Properties predicted by machine learning for materials that may not exist (not simulated directly).

- Rh3Se8 on Si(001), with segregated Ge: ML-r2SCAN with HSE06 band edges (remark: this method failed a lab check) electron barrier 0.33 eV
- ordered Sc0.5Ga0.5N [Pna21]: ML-DD-r2SCANH estimated band gap 4.52 eV
- RuMg2FeO6 (ruthenium magnesium iron oxide) [R3]: ML-r2SCAN+U and HSE06 static permittivity 18.8
- intermetallic MoCoRu2 [P4/mmm]: ML-r2SCAN energy of formation 0.07 eV/atom
- MgB2O4 [I41/acd]: ML-r2SCAN estimated band gap 6.31 eV
- PtAl2 on InAlP2(110): ML-r2SCAN with HSE06 band edges (remark: this method failed a lab check) electron barrier 1.10 eV
- RaGdF5 (radium gadolinium fluoride) [C2/c]: ML-r2SCAN hole mass 10.8 m_e
- β-Al0.25In0.25Ga1.5O3/β-Al1.25In0.5Ga0.25O3 heterostructure, pseudomorphic on β-In0.25Ga1.75O3(001): an ML model of a dielectric-dependent hybrid + SOC (remark: this method failed a lab check) hole barrier from the first layer into the second 0.20 eV
- LiBaCl3 (lithium barium chloride) [I222], (010) face: ML-r2SCAN surface energy 0.27 J/m2
- fcc Ag, dilute Sr impurity: ML-r2SCAN heat of solution from its element 0.23 eV
- Mg14CoCrO16 (magnesium cobalt chromium oxide) [P4/mmm]: ML-HSE06 estimated band gap 1.20 eV
- Ba5Cd4Te6Se3 [Pc]: ML-r2SCAN+rVV10 (remark: without LO-TO splitting) top optical phonon 185 cm-1
- intermetallic Y3Pd4Hg (10-11) surface [R-3m]: ML-PBEsol surface energy 1.29 J/m2
- In0.6875Al0.3125As0.1875P0.8125/AlAs heterostructure, pseudomorphic on AlP0.125Sb0.875(001): ML-HSE06 + SOC (remark: this method failed a lab check) hole barrier from the first layer into the second -0.05 eV
- LiCa2YS4 [P21/m]: ML-r2SCAN+rVV10 estimated band gap 2.05 eV
- crystalline ZrAlN2 in contact with a-HfO2, interfacial oxygen 7 nm⁻²: ML-r2SCAN (remark: a learned potential made the glass; this method failed a lab check) effective work function 4.88 eV
- GeMo2MnB4 [Imm2]: ML-r2SCAN shear modulus 163 GPa
- AlPSb (Sb fraction 0.875)/ZnSSe (Se fraction 0.875) heterostructure, pseudomorphic on In0.9375Ga0.0625P(001): ML-HSE06 + SOC (remark: this method failed a lab check) hole barrier from the first layer into the second 1.25 eV
- amorphous Si47Y47Hf6 oxynitride with 44% N: ML-r2SCAN+rVV10 (remark: a learned potential made the glass) Young's modulus 126 GPa
- Tl2PtS2 (thallium platinum sulfide) [Pbam], Pb substituting for Tl: ML-r2SCAN+rVV10 with HSE06 band edges (remark: further charges may be stable) transition level above valence band (0/-1) 0.60 eV
- MnSb (10-10) on top of Mg (10-10), fit 3: ML-r2SCAN+rVV10 (remark: this method failed a lab check) work of separation 1.30 J/m²
- intermetallic Sr5Ca [Amm2]: ML-PBEsol energy of formation 0.04 eV/atom
- Cmcm ZrSi2(010) on Ia-3 Gd2O3(110): ML-r2SCAN+rVV10 with HSE06 band edges (remark: this method failed a lab check; 4f levels left out) electron barrier 1.17 eV
- Cs3Tc2O7I [P63/mmc]: ML-r2SCAN bulk modulus 21.4 GPa
- Ra2CdO3 (radium cadmium oxide) [P-3m1]: ML-HSE06 electronic permittivity 4.24
- CrZn3P4 (chromium zinc phosphide) [Pca21]: ML-r2SCAN+rVV10 energy of formation -0.24 eV/atom
- intermetallic Rh5In3 [Cmmm]: ML-r2SCAN plasma frequency 3.54 eV
- Fm-3m KCl(100) on Fm-3m NaBr(100), fit 3: ML-r2SCAN+rVV10 with HSE06 band edges valence offset (film less substrate) -0.85 eV
- BL BiIr3: ML-r2SCAN+rVV10 (remark: this method failed a lab check) work of separation 0.470 J/m²
- Na4OI2 [P-1]: ML-r2SCAN bulk modulus 18.6 GPa
- amorphous Si0.82Y0.13Mg0.05O0.754N0.754: ML-r2SCAN+rVV10 (remark: a learned potential made the glass) density 3.16 g/cm³
- GaBrCl (100) surface [C2/m]: ML-r2SCAN+rVV10 ionization energy 6.93 eV